Estimates, from a fitted model

ML-estimated elastic constant C12 [GPa]:
IrSe = 107
La3Ge = 30.9
Ni2CdK4F10 = 36.7
Mn3Gd3Al2Si = 29.9
Fe0.55Mn0.45 = 100
F2 (space group P63/mmc) = 3.57
V0.46Cr0.54 = 122
AgYGe = 53
Mn3Al2Ge3O12 = 119
TiCrNi = 119
Rb3OF = 10.8
Hf0.19Ti0.81 = 84
Cs2LiBiCl6 (space group Fm-3m) = 12.3
SrKF3 = 21.8
CsNiSb3Cl12 = 9.5
FeMgCo = 71